About these data: all values are estimated by a machine-learned model of the named method and are neither calculated nor measured. Some random noise has been added.

Surrogate r2SCAN puts the bulk-to-interface segregation energy for an interface between Co (hcp) and Si(001) containing an extra Li atom between lattice sites (remark: an idealized interface) at -0.5 eV.
At the surrogate r2SCAN level, the segregation energy (energy change on moving the dopant from inside the semiconductor to its most stable interface site) for an interstitial Au atom at the interface of HfN on Si(110) (remark: an idealized interface) is about -2.0 eV.
For an interstitial Pt atom at the junction of RhSi and SiGe(001) (remark: an idealized interface), surrogate r2SCAN gives the energy of segregation (dopant at the optimal interface site minus dopant in the semiconductor) as -2.29 eV.
The surrogate r2SCAN data give the segregation energy (energy change on moving the dopant from inside the semiconductor to its most stable interface site) for a substitutional As atom at the CuAl/Si(110) interface (remark: an idealized interface) as -1.2 eV.
This section concerns one Au atom in an interstitial position at the interface that Ge(110) forms with CaGe (remark: an idealized interface), whose dopant segregation energy (best interface site relative to the semiconductor interior, negative if the interface is preferred) in surrogate r2SCAN is -1.73 eV.
Note that the surrogate r2SCAN interfacial dopant segregation energy for an interface between TaSi2 and SiGe(110) containing one Pd atom in an interstitial position (remark: an idealized interface) is -1.3 eV.
Estimated segregation energy per dopant atom for an extra Hf atom between lattice sites placed at the YB2-on-Si(001) interface (remark: an idealized interface) (surrogate r2SCAN): about -2.59 eV.
Evaluating the bulk-to-interface transfer energy (dopant energy at the best interface site minus that in the semiconductor) for an interstitial O atom in the interfacial region of V5Si3/SiGe(110) (remark: an idealized interface) with surrogate r2SCAN gives -1.64 eV.
In the surrogate r2SCAN description of W on Si(111) with an extra Ru atom between lattice sites at the interface (remark: an idealized interface), the segregation energy (final minus initial energy as the dopant leaves the semiconductor interior for the best interface site) is -2.3 eV.
With the surrogate r2SCAN functional, the segregation energy (energy change on moving the dopant from inside the semiconductor to its most stable interface site) for an interface between amorphous SnO2 and Si(001) containing a single Mn interstitial (remark: an idealized interface; a learned potential made the glass) works out to -0.3 eV.
The surrogate r2SCAN minimum segregation energy (interface minus semiconductor interior, at the most favourable site) for TiRh3 on Si(001) with a single Ge atom replacing Si at the interface (remark: an idealized interface) is about -0.58 eV.
The segregation energy (final minus initial energy as the dopant leaves the semiconductor interior for the best interface site) that surrogate r2SCAN assigns to Ti at an interstitial site where LaOs2 meets Si(111) (remark: an idealized interface) is about -1.4 eV.
For the Nb_i defect at the buried interface of NiSi2 (fluorite type)-covered Ge(110) (remark: an idealized interface), surrogate r2SCAN gives the interfacial segregation energy (energy at the preferred interface site, taking the semiconductor interior as zero) as -3.4 eV.
According to surrogate r2SCAN, the solute segregation energy (energy with the dopant at its preferred interface site less that with it in the semiconductor) for the Au interstitial at the interface that Ge(110) forms with Yb (remark: an idealized interface) equals about -3.1 eV.
Within surrogate r2SCAN, the interfacial dopant segregation energy for Te occupying one Si site at the junction of amorphous Y2Zr2O7 and Si3Ge(001) (remark: an idealized interface; a learned potential made the glass) comes to about -1.28 eV.
The segregation energy for Bi at a site normally held by Si at the plane of contact between amorphous CaO and Si(001) (remark: an idealized interface; a learned potential made the glass), according to surrogate r2SCAN, is 0.15 eV.
We report the surrogate r2SCAN minimum segregation energy (interface minus semiconductor interior, at the most favourable site) for N on a host lattice site at the interface of SiGe(001) with an overlayer of Pt2Si (ThH2 type) (remark: an idealized interface) as about 0.8 eV.
